According to ML-hybrid DFT (HSE06), O on F's site in RhF3 (R-3c) (remark: further charges may be stable) has an acceptor level (-/0) above Ev of 2.53 eV.
According to ML-DD-RSH-CAM, the v_P defect in monoclinic EuPS3 (P2_1/c) (remark: further charges may be stable) has an acceptor level (-/0) above Ev of 2.02 eV.
According to ML-r2SCAN with HSE06 band edges, the Al_Ge defect in orthorhombic copper zinc germanium sulfide (Pmn2_1) (remark: further charges may be stable) has an acceptor level (-/0) above Ev of 0.08 eV.
According to ML-DD-RSH-CAM, K on Sn's site in Y2SnS4 (Fd-3m) (remark: further charges may be stable) has an acceptor level (-/0) above Ev of 0.14 eV.
At the ML-r2SCAN+rVV10 with HSE06 band edges level, the C_O defect in triclinic Ca3Zn3Ge2As2O2 (P-1) (remark: further charges may be stable) shows an acceptor level (-/0) above Ev of 0.07 eV.
According to ML-r2SCAN+rVV10 with HSE06 band edges, Fe on La's site in SrLaAgSe2S (Cmcm) (remark: further charges may be stable) has an acceptor level (-/0) above Ev of 1.10 eV.
At the ML-r2SCAN with HSE06 band edges level, the Al_Ge defect in cubic Ge(SeO3)2 (Pa-3) (remark: further charges may be stable) shows an acceptor level (-/0) above Ev of 1.25 eV.
According to ML-hybrid DFT (HSE06), the N_O defect in rhombohedral Sr6YRh(BO3)6 (R-3) (remark: further charges may be stable) has an acceptor level (-/0) above Ev of 2.37 eV.
At the ML-hybrid DFT (HSE06) level, Cd vacancy in Mg3CdSe4 (P-4m2) (remark: further charges may be stable) shows an acceptor level (-/0) above Ev of 1.25 eV.
At the ML-hybrid DFT (HSE06) level, the v_P defect in monoclinic SrIn2Ge2P2Se10 (Pc) (remark: further charges may be stable) shows an acceptor level (-/0) above Ev of 1.07 eV.
According to ML-r2SCAN with HSE06 band edges, the Pt_Si defect in tetragonal ordered CdGe0.5Si0.5P2 (I-4) (remark: further charges may be stable) has an acceptor level (-/0) above Ev of 1.14 eV.
According to ML-r2SCAN with HSE06 band edges, Te on Sb's site in Mg2SbN3 (Cmc21) (remark: further charges may be stable) has an acceptor level (-/0) above Ev of 2.78 eV.
At the ML-hybrid DFT (HSE06) level, interstitial Ta in ScTaO4 (P2/c) (remark: further charges may be stable) shows an acceptor level (-/0) above Ev of 4.84 eV.
At the ML-r2SCAN+rVV10 with HSE06 band edges level, Co on Hg's site in HgSe (P3221) (remark: further charges may be stable) shows an acceptor level (-/0) above Ev of 1.48 eV.
At the ML-r2SCAN with HSE06 band edges level, As on Si's site in Cu2ZnSiTe2S2 (C2) (remark: further charges may be stable) shows an acceptor level (-/0) above Ev of 0.98 eV.
According to ML-r2SCAN with HSE06 band edges, the B_Si defect in orthorhombic osmium sesquisilicide (Pbcn) (remark: further charges may be stable) has an acceptor level (-/0) above Ev of 0.00 eV.
According to ML-r2SCAN with HSE06 band edges, the Sb_Te defect in orthorhombic tellurium dioxide (P2_12_12_1) (remark: further charges may be stable) has an acceptor level (-/0) above Ev of 1.21 eV.
At the ML-hybrid DFT (HSE06) level, interstitial O in K2HgO2 (I4/mmm) (remark: further charges may be stable) shows an acceptor level (-/0) above Ev of 2.17 eV.
According to ML-hybrid DFT (HSE06), the v_Gd defect in monoclinic Gd2TiO5 (P2_1/c) (remark: further charges may be stable) has an acceptor level (-/0) above Ev of 1.47 eV.
At the ML-DD-RSH-CAM level, Ag on Y's site in YVO4 (Cmcm) (remark: further charges may be stable) shows an acceptor level (-/0) above Ev of 2.63 eV.
At the ML-hybrid DFT (HSE06) level, the v_S defect in rhombohedral Ca2Mg3CdNiS7 (R3m) (remark: further charges may be stable) shows an acceptor level (-/0) above Ev of 2.54 eV.
At the ML-DD-RSH-CAM level, the O_Se defect in trigonal Sc2O2Se (P-3m1) (remark: further charges may be stable) shows an acceptor level (-/0) above Ev of 2.52 eV.
At the ML-hybrid DFT (HSE06) level, the Fe_Al defect in tetragonal AgMg2AlTe4 (I-42m) (remark: further charges may be stable) shows an acceptor level (-/0) above Ev of 0.94 eV.
At the ML-r2SCAN+rVV10 with HSE06 band edges level, the N_S defect in monoclinic PdHf2S4 (C2/m) (remark: further charges may be stable) shows an acceptor level (-/0) above Ev of 0.03 eV.
According to ML-r2SCAN+rVV10 with HSE06 band edges, Pt on Ti's site in Ba3TiS5 (I4/mcm) (remark: further charges may be stable) has an acceptor level (-/0) above Ev of 1.03 eV.
According to ML-r2SCAN+rVV10 with HSE06 band edges, Li on Ca's site in BaCa5Te6 (C2/m) (remark: further charges may be stable) has an acceptor level (-/0) above Ev of 0.12 eV.
According to ML-hybrid DFT (HSE06), the As_Se defect in tetragonal KLiZnSe2 (I-4m2) (remark: further charges may be stable) has an acceptor level (-/0) above Ev of 1.17 eV.
According to ML-DD-RSH-CAM, the Ge_P defect in tetragonal cadmium diphosphide (I4_122) (remark: further charges may be stable) has an acceptor level (-/0) above Ev of 0.36 eV.
At the ML-DD-RSH-CAM level, interstitial H in Ni2V2O7 (P-1) (remark: further charges may be stable) shows an acceptor level (-/0) above Ev of 3.44 eV.
According to ML-hybrid DFT (HSE06), the Mg_Be defect in tetragonal beryllium silicon nitride (I-42d) (remark: further charges may be stable) has an acceptor level (-/0) above Ev of 5.24 eV.
According to ML-r2SCAN with HSE06 band edges, the Mg_In defect in tetragonal ordered CuIn0.5Al0.5S2 (I-42m) (remark: further charges may be stable) has an acceptor level (-/0) above Ev of 0.13 eV.
According to ML-DD-RSH-CAM, the Y_Ga defect in monoclinic GaAl2As3 (Cc) (remark: further charges may be stable) has an acceptor level (-/0) above Ev of 2.31 eV.